Rough figures, taken from calculations and perturbed at random.

[approximate hybrid DFT (HSE06)] The binding energy of the complex for neutral defects (energy cost of separating the pair) for Be on Ga's site next to Se on As's site in zinc-blende GaAs (F-43m) is about 2.17 eV.
Modelling the H–Si complex (Hᵢ–Si(Hf)) in baddeleyite-type HfO₂ with approximate hybrid DFT (HSE06), one finds that the binding energy of the complex for neutral defects (energy cost of separating the pair) is 1.84 eV.
For the binding energy of the complex for neutral defects (energy cost of separating the pair) for B on Ga's site next to Fe on Ga's site in wurtzite GaN (P63mc), the approximate hybrid DFT (HSE06) value is -0.12 eV.
Within approximate hybrid DFT (HSE06), the binding energy of the complex for neutral defects (energy cost of separating the pair) for the vacancy–Re complex (Vac(S)–Re(Mo)) in 2H-MoS₂ (remark: the donor level of Re_Mo is probably too deep) comes to about 0.96 eV.
